Machine-learning estimates, not calculations

estimated r2SCAN+rVV10 predicts that a LiPb(01-12)/GaAs(110) stack (remark: this method failed a lab check: work of separation) has an interface separation energy of 0.65 J/m2.
estimated r2SCAN+rVV10 gives a Bi3Se4(0001)/TiSi2(010) (Fddd) stack an interface separation energy of 1.37 J/m2.
estimated r2SCAN+rVV10 predicts that Zr(0001) on NaTaO3(120) (orthorhombic perovskite structure) (remark: this method failed a lab check: a work of adhesion's change between two substrates) has a work of interfacial separation per unit area of 2.27 J/m2.
estimated r2SCAN+rVV10 gives Fm-3m ThN(100) on P63/mmc MnAs(10-10) an interface separation energy of 1.67 J/m2.
estimated r2SCAN+rVV10 predicts that Pnma NiSi(011) on P63/mmc TiSe(10-10) has an interface separation energy of 1.2 J/m2.
estimated r2SCAN+rVV10 gives HfGeO4(112) covered by Mg(0001) (remark: this method failed a lab check: a work of adhesion's change between two substrates) a work of interfacial separation per unit area of 2.08 J/m2.
estimated r2SCAN+rVV10 gives a V2AlC(10-10)/Cr3C2(101) stack an interface separation energy of 4.62 J/m2.
estimated r2SCAN+rVV10 predicts that a Pd13Te3(100)/fcc Co(100) stack has an interface separation energy of 3.14 J/m2.
estimated r2SCAN+rVV10 predicts that a Sn2S3(101)/Ca2PI(0001) stack has an interface separation energy of 0.18 J/m2.
estimated r2SCAN+rVV10 predicts that a NbGa3(001)/NaCl(110) stack (remark: this method failed a lab check: work of separation) has an interface separation energy of 0.61 J/m2.
estimated r2SCAN+rVV10 gives a Nb(110)/Ti5Te4(110) stack an interface separation energy of 2.11 J/m2.
estimated r2SCAN+rVV10 predicts that P63/mmc C(0001) on Pnnm In4Se3(010) (remark: this method failed a lab check: work of separation) has an interface separation energy of 0.2 J/m2.